Approximate values from a learned model for possibly hypothetical materials

Task: estimate the ML-r2SCAN with HSE06 band edges result for the LaPd5/Si(111) metal-semiconductor junction, with Sn segregated at the interface (remark: this method failed a lab check).
Answer: Schottky barrier Φn 0.60 eV

Q: What does ML-r2SCAN with HSE06 band edges give for the La3Sn7/Si(001) metal-semiconductor junction, with Se segregated at the interface (remark: this method failed a lab check)?
A: The Schottky barrier Φn is 0.30 eV.

Q: What does ML-r2SCAN with HSE06 band edges give for the LaRu2/4H-SiC(0001) metal-semiconductor junction (remark: this method failed a lab check)?
A: The Schottky barrier Φn is 1.15 eV.

Q: What does ML-r2SCAN with HSE06 band edges give for the YSn3/In2AsP(001) metal-semiconductor junction (remark: this method failed a lab check)?
A: The Schottky barrier Φn is -0.34 eV.

Task: estimate the ML-r2SCAN with HSE06 band edges result for the Mo2B/CdZnTe2(001) metal-semiconductor junction (remark: this method failed a lab check).
Answer: Schottky barrier Φn 0.86 eV

Q: What does ML-r2SCAN with HSE06 band edges give for PtSi on H-terminated diamond(001) (remark: this method failed a lab check)?
A: The Schottky barrier Φn is 4.90 eV.

Task: estimate the ML-r2SCAN with HSE06 band edges result for TiPt8 on O-terminated diamond(110) (remark: this method failed a lab check).
Answer: Schottky barrier Φn 3.48 eV

Q: What does ML-r2SCAN with HSE06 band edges give for the TaB2/SiGe(110) metal-semiconductor junction (remark: this method failed a lab check)?
A: The Schottky barrier Φn is 0.62 eV.

Q: What does ML-r2SCAN with HSE06 band edges give for the OsB2/O-terminated diamond(110) metal-semiconductor junction (remark: this method failed a lab check)?
A: The Schottky barrier Φn is 3.40 eV.

Task: estimate the ML-r2SCAN with HSE06 band edges result for the V2B3/AlN(10-10) metal-semiconductor junction (remark: this method failed a lab check).
Answer: Schottky barrier Φn 2.68 eV

Task: estimate the ML-r2SCAN with HSE06 band edges result for the IrSn/4H-SiC(000-1) metal-semiconductor junction (remark: this method failed a lab check).
Answer: Schottky barrier Φn 1.35 eV

Task: estimate the ML-r2SCAN with HSE06 band edges result for the CuAl2/β-Ga2O3(-201) metal-semiconductor junction (remark: this method failed a lab check).
Answer: Schottky barrier Φn -0.39 eV